crystal; symmetry; case; theory; remark; result
Ir(111) bonded to Zr-ended ZrB₂(0001); -; -; ML-r2SCAN+rVV10; this method failed a lab check; reversible work per unit area to separate the interface into two free surfaces 6.09 J/m^2
PbZrO3/KTaO3 on YInO3(001); -; -; an ML model of a dielectric-dependent hybrid + SOC; this method failed a lab check; valence band offset ΔEv (positive if lower in KTaO₃) 0.90 eV
orthorhombic Sr₂ReO₄; Pbca, no. 61; (010)-oriented surface; ML-r2SCAN; -; IP 2.03 eV
Y3ONS2; C2/m; C on N's site; ML-r2SCAN with HSE06 band edges; further charges may be stable; (-1/0) acceptor level above the valence band 1.90 eV